Estimates for ideal, clean interfaces

chalcopyrite CuInTe₂ (103)/orthorhombic CaSc₂O₄ (100) stack | estimated r2SCAN+rVV10 | work of separation per unit area: 0.7 J m-2